# Properties predicted by machine learning for possibly hypothetical materials (not simulated directly)

According to ML-r2SCAN+rVV10 with HSE06 band edges, rhombohedral RhF3(10-14)/orthorhombic CaTiO3(010) has a valence offset (film less substrate) of 0.36 eV.
At the ML-r2SCAN+rVV10 with HSE06 band edges level, tetragonal SmSF(001)/hexagonal MoTe2(0001) (remark: 4f levels left out) shows a valence offset (film less substrate) of -1.75 eV.